Crystal, Symmetry, Functional, Static dielectric constant
AlGdLuO₆V, P2₁, ML-HSE06, 18.8